Surrogate-model predictions (not simulated directly):

- NiMoTi [Fmmm]: ML-r²SCAN states at Fermi level 0.88 per eV per atom
- Co3RhCa2P4 [P-4m2]: ML-r²SCAN states at Fermi level 0.463 per eV per atom
- CuCo2Fe2Li5N7 [P1]: ML-r²SCAN states at Fermi level 0.210 per eV per atom
- Co5Si7 [I4mm]: ML-r²SCAN states at Fermi level 0.307 per eV per atom
- Mg3Zr9C2N10 [P-3m1]: ML-r²SCAN states at Fermi level 0.161 per eV per atom
- Cu2Sc4C [I4/mmm]: ML-r²SCAN states at Fermi level 0.75 per eV per atom
- MnCrAsF [R-3m]: ML-r²SCAN+rVV10 states at Fermi level 0.259 per eV per atom
- Pt3RhCd2 [Cmmm]: ML-r²SCAN states at Fermi level 0.66 per eV per atom